Estimated by a model fitted to DFT

θ-Al2O3 in C2/m, Ga on Al's site next to N on O's site / surrogate HSE06 / pair binding energy (positive = bound) for neutral pair from neutral constituents 0.05 eV
WC-type TaN, vacancy-assisted diffusion of substitutional zinc on nitrogen sites / ML-estimated r2SCAN / migration barrier 4.73 eV
3C-SiC, V_C-Fe_i / ML-estimated HSE06 (remark: shallow levels aren't counted) / (2+/+) CTL above the VBM 1.34 eV
monoclinic HfO2, Re_Hf-Cu_i / ML-predicted HSE06 / pair binding energy (positive = bound) for (Re_Hf–Cu_i) (q = -2) formed from Re_Hf (q = -1) + Cu_i (q = -1) 1.01 eV
diamond cubic Si in Fd-3m, Cr on Si's site next to interstitial Li / estimated HSE06 / pair binding energy (positive = bound) for neutral pair from neutral constituents 0.34 eV
La2O3 in P-3m1, vanadium migration by the interstitial mechanism, hexagonal, charge +1 / estimated HSE06 / migration barrier 1.42 eV
wurtzite AlN in P63mc, Mn on Al's site next to interstitial Ni / surrogate HSE06 (remark: shallow levels aren't counted) / (0/-) CTL below the CBM 2.19 eV
monoclinic ordered Hf0.5Zr0.5O2 in Pc, W_Hf-V_O, an ordered alloy / ML-estimated HSE06 / pair binding energy (positive = bound) for (W_Hf–V_O) (q = +1) formed from W_Hf (q = 0) + V_O (q = +1) 0.69 eV